Machine-learning estimates, not calculations

{"formula": "hexagonal AlB2(0001) grown on cubic LuMg(110)", "xc": "ML-r²SCAN+rVV10", "work of separation [J/m²]": 3.92}
{"formula": "B27-TiB(210) grown on hexagonal Tc(0001)", "xc": "ML-r²SCAN+rVV10", "work of separation [J/m²]": 5.47}